formula  method  work of separation without relaxation [J m-2]
monolayer ZrS2 on ZrTe2  ML-r2SCAN+rVV10  0.24
monolayer MoSi2N4 in contact with Ga(010)  ML-r2SCAN+rVV10  0.25